Machine-learning estimates, not calculations

At the ML-r2SCAN+rVV10 level, P213 FeSi(110) on Im-3 CoSb3(110) shows a work of interfacial separation of 2.49 J/m2.

According to ML-r2SCAN+rVV10, a film of Pm$\bar{3}$m BaNbO$_{3}$(100) on Pmn2$_{1}$ Te$_{2}$SO$_{7}$(010) (remark: this method failed a lab check: work of separation) has a work of interfacial separation of 0.98 J/m2.

At the ML-r2SCAN+rVV10 level, Fd-3m SrPd2(111) on R-3m PdCoO2(01-15) shows a work of interfacial separation of 2.17 J/m2.

At the ML-r2SCAN+rVV10 level, a film of Fm$\bar{3}$m Ag(100) on F$\bar{4}$3m LuNiSb(100) (remark: this method failed a lab check: work of separation) shows a work of interfacial separation of 1.81 J/m2.